Surrogate-model predictions

Sc₄Pt₃Au (space group Pmm2) / ML-r²SCAN / lowest plasmon 11.9 eV